Neural-network predictions for real and hypothetical materials:

| compound | method | remark | result |
|---|---|---|---|
| a-Si-Ta-O-N (cation ratio Si:Ta = 87:13, N/(N+O) = 0.26) | ML-HSE06 | a learned potential made the glass | estimated gap with tail states 3.51 eV |
| amorphous As89Zr11 oxynitride with 24% N | ML-r2SCAN | a learned potential made the glass | estimated gap with tail states 2.53 eV |
| amorphous Y61Si23Sc16 oxide | ML-r2SCAN | a learned potential made the glass | estimated gap with tail states 4.34 eV |
| a-Mg-Si-La-O-N (cation ratio Mg:Si:La = 75:16:9, N/(N+O) = 0.24) | ML-HSE06 | a learned potential made the glass | estimated gap with tail states 3.49 eV |
| a-YAlSiOx (Y:Al:Si = 55:28:17) | ML-r2SCAN | a learned potential made the glass | estimated gap with tail states 4.36 eV |
| a-Si-Ta-O-N (cation ratio Si:Ta = 74:26, N/(N+O) = 0.26) | ML-HSE06 | a learned potential made the glass | estimated gap with tail states 3.42 eV |
| a-Si-Al-Ta-O-N (cation ratio Si:Al:Ta = 78:13:9, N/(N+O) = 0.39) | ML-HSE06 | a learned potential made the glass | estimated gap with tail states 3.64 eV |
| a-Ge–P–Te–Se (13 at.% Ge, 33 at.% P, 37 at.% Te and 17 at.% Se) | ML-HSE06 | a learned potential made the glass | estimated gap without tail states 1.50 eV |
| a-SiAlTaOx (Si:Al:Ta = 52:41:7) | ML-HSE06 | a learned potential made the glass | estimated gap with tail states 5.42 eV |
| a-Ga–Sb–Se–S (3 at.% Ga, 68 at.% Sb, 26 at.% Se and 3 at.% S) | ML-r2SCAN+D3 | a learned potential made the glass | estimated gap without tail states 1.06 eV |
| a-Ga–Si–S (9 at.% Ga, 24 at.% Si and 67 at.% S) | ML-HSE06 | a learned potential made the glass | estimated gap without tail states 3.36 eV |
| a-Ta-Si-Ti-O-N (cation ratio Ta:Si:Ti = 52:44:4, N/(N+O) = 0.06) | ML-r2SCAN | a learned potential made the glass | estimated gap with tail states 3.18 eV |
| a-Ta-O-N (N/(N+O) = 0.35) | ML-r2SCAN | a learned potential made the glass | estimated gap with tail states 2.46 eV |
| a-SiLaSrOx (Si:La:Sr = 57:23:20) | ML-r2SCAN | a learned potential made the glass | estimated gap with tail states 4.49 eV |
| amorphous La52Si48 oxynitride with 18% N | ML-HSE06 | a learned potential made the glass | estimated gap with tail states 4.52 eV |
| a-Si–Te–Se (6 at.% Si, 33 at.% Te and 61 at.% Se) | ML-HSE06 | a learned potential made the glass | estimated gap without tail states 1.69 eV |